Machine-learning estimates, not calculations

crystal  functional  remark  work of separation [J/m²]
α-Ta(110) on top of hexagonal Ti(10-10)  ML-predicted r2SCAN+rVV10  -  4.47
Os(0001) on top of B-ended AlB2(0001)  ML-predicted r2SCAN+rVV10  this method has passed no lab check, and failed one on pairs that react  3.97
Ni(001) on top of Si2N2O(110)  ML-predicted r2SCAN+rVV10  this method failed its lab check  2.32
Fm-3m Pt(100) on Fm-3m LiBr(100)  ML-predicted r2SCAN+rVV10  this method failed a lab check: work of separation  0.75
C49 ZrSi2(001) on top of rhombohedral Ga2O3(01-12)  ML-predicted r2SCAN+rVV10  this method failed a lab check: work of separation  2.01
orthorhombic FeAl6(100) on top of hexagonal MgB2(10-11)  ML-predicted r2SCAN+rVV10  -  2.33
TiAl(101) on top of MoO3(100)  ML-predicted r2SCAN+rVV10  this method failed a lab check: a work of adhesion's change between two substrates  3.36
cubic AlAs(100) on top of orthorhombic Sr2Ta2O7(010)  ML-predicted r2SCAN+rVV10  -  1.16